| Compound | Symmetry | System | Functional | Remark | Result |
|---|---|---|---|---|---|
| BaAgNiMn3Cl11 | R3c | - | ML-r²SCAN | - | estimated energy gap 1.79 eV |
| SrTePb6O7 | Pnma | at 300 K | ML-r²SCAN | - | lattice thermal conductivity κ_pure of isotopically pure material 1.28 W/mK |
| amorphous SiO2/HfO2 with an oxide layer of 50% Ho and 50% Th | - | - | ML-r²SCAN | a learned potential made the glass; this method failed a lab check; the HfO2 is largely crystalline | gate threshold voltage shift -0.347 V |
| orthorhombic CaHf2O5 | Pnma | - | ML-r²SCAN | - | ion-clamped dielectric constant (r²SCAN) 3.93 |
| rhombohedral Tl2YInI6 | R3 | - | ML-r2SCAN+rVV10 | - | mh* 1.14 m₀ |
| tetragonal ScCu4P3(102) surface | P4/nmm | - | ML-r²SCAN | - | E_vac − EF 4.52 eV |
| RhIn deposited on GaN(0001) | - | - | ML-r2SCAN with HSE06 band edges | this method failed a lab check | barrier height ΦBn 0.83 eV |
| cubic Ca3ZnC | Pm-3m | - | ML-r²SCAN | - | shear modulus G 27.0 GPa |
| amorphous Sc0.7Zr0.3O1.2N0.3 on monolayer MoS2 | - | - | ML-r2SCAN with hybrid band edges | a learned potential made the glass; this method failed a lab check | conduction-edge offset (Sc0.7Zr0.3O1.2N0.3 minus MoS2) 2.24 eV |
| amorphous Si86Ti10Y4 oxynitride with 14% N | - | - | an ML model of a learned potential | - | density 2.51 g/cm³ |
| tetragonal AgCuAl2Te4 | I-42m | substitutional Si on the Al site | ML-r2SCAN+rVV10 with HSE06 band edges | further charges may be stable | trap level Et − Ev (1+/0) 0.84 eV |
| tetragonal CuMnGaTe4 | P4122 | - | ML-r2SCAN+rVV10 | - | estimated energy gap 0.00 eV |
| TaNbSe4 | P-6m2 | - | ML-r²SCAN | - | ΔHf -0.98 eV atom⁻¹ |
| triclinic Sr3AlZr2Ge3O14F(001) surface | P-1 | - | ML-r²SCAN | - | ionisation energy 6.36 eV |
| triclinic NaCa3(HAsO4)2(AsO4) | P-1 | - | ML-r2SCANh | without LO-TO splitting | highest Γ-point phonon frequency 3087 1/cm |
| melt-quenched amorphous germanium-antimony-tellurium-selenium (7 at.% Ge, 30 at.% Sb, 40 at.% Te and 23 at.% Se) | - | - | ML-r2SCAN+rVV10 | a learned potential made the glass | formation energy per atom -0.06 eV atom⁻¹ |